an ML model of a dielectric-dependent hybrid+SOC gives β-AlInO3/β-Al0.5Ga1.5O3 on β-Al0.75In0.25GaO3(001) (remark: this method failed a lab check) a band offset CBM(β-Al₀.₅Ga₁.₅O₃) − CBM(β-AlInO₃) of 0.22 eV. ML-r2SCAN predicts that a neutral vacant N site in Sc₃SmN₄ (space group Cm) (at the N-rich extreme) has an E_form of 2.68 eV. ML-r2SCAN predicts that Sr₃Hf on a-ZrO₂ (remark: a learned potential made the glass; this method failed a lab check) has an effective work function of 3.55 eV. ML-r2SCAN gives amorphous Ti₀.₄Ta₀.₂₉Te₀.₁₆Si₀.₁₅O₂.₁₄₅ (remark: a learned potential made the glass) a static relative permittivity of 17.8. ML-r2SCAN predicts that the (102) surface of SnZnLi₂S₄ (space group I4̄2m) has an E_vac − E_VBM of 6.14 eV. ML-r2SCAN+rVV10 gives the (110) surface of ReK₂Br₂Cl₄ (space group C2/m) a surface energy σ of 0.19 J/m². ML-r2SCAN, with HSE06's ε∞ predicts that SrV2O6 (space group P-1) has a static relative permittivity of 13.5. ML-HSE06+SOC predicts that the AlAsSb (Sb fraction 0.125)/GaAsP (P fraction 0.4375) heterojunction, pseudomorphic on Al₀.₇₅Ga₀.₂₅As(001) (remark: this method failed a lab check) has a band offset VBM(AlAs₀.₈₇₅Sb₀.₁₂₅) − VBM(GaAs₀.₅₆₂₅P₀.₄₃₇₅) of -0.18 eV.